Estimates from a network trained on simulations for real and hypothetical materials (not first-principles results).

ML-DFT (r2SCAN) run on rhombohedral BeMgSeS [R3m] finished: ΔE_f = -1.26 eV atom⁻¹
ML-r2SCAN+rVV10 run on orthorhombic potassium lithium thallium bromide K2LiTlBr4 [Cmcm] finished: m_h = 2.90 m0